Machine-learning estimates for materials that may not exist (not calculations):

With an ML model of a dielectric-dependent hybrid+SOC, we obtain for PbTiO3/AgNbO3 on PrScO3(001) (remark: this method failed a lab check) a VBO (PbTiO3 relative to AgNbO3) of 0.3 eV.

With an ML model of a dielectric-dependent hybrid+SOC, we obtain for CaTiO3/La0.5Y0.5Al0.5Sc0.5O3 on PbZrO3(001) (remark: this method failed a lab check) a VBO (CaTiO3 relative to La0.5Y0.5Al0.5Sc0.5O3) of 0.4 eV.

Calculations on the BiInxLu1−xO3 (x = 0.75)/KxNa1−xSbO3 (x = 0.5) heterojunction on a (001) BaTi0.5Ge0.5O3 substrate with an ML model of a dielectric-dependent hybrid+SOC (remark: this method failed a lab check) yield a VBO (BiIn0.75Lu0.25O3 relative to K0.5Na0.5SbO3) of 1.5 eV.

Calculations on the SrxPb1−xHfO3 (x = 0.5)/NaSbO3 heterojunction on a (001) GdScO3 substrate with an ML model of a dielectric-dependent hybrid+SOC (remark: this method failed a lab check) yield a VBO (Sr0.5Pb0.5HfO3 relative to NaSbO3) of 1.5 eV.

With an ML model of a dielectric-dependent hybrid+SOC, we obtain for Y0.5Bi0.5LuO3/LaScO3 on PbHf0.25Sn0.75O3(001) (remark: this method failed a lab check) a VBO (Y0.5Bi0.5LuO3 relative to LaScO3) of 1.0 eV.

With an ML model of a dielectric-dependent hybrid+SOC, we obtain for the KTaO3/LaxBi1−xScO3 (x = 0.5) heterojunction on a (001) GdScO3 substrate (remark: this method failed a lab check) a VBO (KTaO3 relative to La0.5Bi0.5ScO3) of -1.0 eV.

Calculations on the β-(InxGa1−x)2O3 (x = 0.125)/β-AlGaO3 heterojunction on a (001) β-Al0.5Ga1.5O3 substrate with an ML model of a dielectric-dependent hybrid+SOC (remark: this method failed a lab check) yield a VBO (β-In0.25Ga1.75O3 relative to β-AlGaO3) of 0.2 eV.

With an ML model of a dielectric-dependent hybrid+SOC, we obtain for β-In0.25Ga1.75O3/β-Al0.5In0.5GaO3 on β-Al0.25Ga1.75O3(−201) (remark: this method failed a lab check) a VBO (β-In0.25Ga1.75O3 relative to β-Al0.5In0.5GaO3) of -0.3 eV.

Calculations on β-InGaO3/β-Al1.25In0.25Ga0.5O3 on β-Al1.25In0.25Ga0.5O3(−201) with an ML model of a dielectric-dependent hybrid+SOC (remark: this method failed a lab check) yield a VBO (β-InGaO3 relative to β-Al1.25In0.25Ga0.5O3) of 0.7 eV.

Calculations on the LaScO3/NaNbO3 heterojunction on a (001) Sr0.5Pb0.5Hf0.5Ti0.5O3 substrate with an ML model of a dielectric-dependent hybrid+SOC (remark: this method failed a lab check) yield a VBO (LaScO3 relative to NaNbO3) of -0.2 eV.

With an ML model of a dielectric-dependent hybrid+SOC, we obtain for the KNbO3/PbZrxSn1−xO3 (x = 0.5) heterojunction on a (001) BiScO3 substrate (remark: this method failed a lab check) a VBO (KNbO3 relative to PbZr0.5Sn0.5O3) of -0.5 eV.

With an ML model of a dielectric-dependent hybrid+SOC, we obtain for the CaxPb1−xHfO3 (x = 0.5)/PbHfO3 heterojunction on a (001) LaInO3 substrate (remark: this method failed a lab check) a VBO (Ca0.5Pb0.5HfO3 relative to PbHfO3) of 0.2 eV.

With an ML model of a dielectric-dependent hybrid+SOC, we obtain for the PbZrO3/BaTiO3 heterojunction on a (001) K0.5Na0.5TaO3 substrate (remark: this method failed a lab check) a VBO (PbZrO3 relative to BaTiO3) of 0.6 eV.

With an ML model of a dielectric-dependent hybrid+SOC, we obtain for PbTiO3/LaGaO3 on La0.5Bi0.5Ga0.75In0.25O3(001) (remark: this method failed a lab check) a VBO (PbTiO3 relative to LaGaO3) of 1.2 eV.

With an ML model of a dielectric-dependent hybrid+SOC, we obtain for the PbSnO3/SrTiO3 heterojunction on a (001) LaAlO3 substrate (remark: this method failed a lab check) a VBO (PbSnO3 relative to SrTiO3) of 0.6 eV.

With an ML model of a dielectric-dependent hybrid+SOC, we obtain for Ba0.5Ca0.5TiO3/LaScO3 on SrTiO3(001) (remark: this method failed a lab check) a VBO (Ba0.5Ca0.5TiO3 relative to LaScO3) of 0.1 eV.